Surrogate-model predictions

At the ML-predicted HSE06 level, Zr on the O sublattice and the Cl_i defect side by side in monoclinic ZrO2 (remark: shallow levels aren't counted) shows a thermodynamic +2/+1 level above the valence band of 3.3 eV.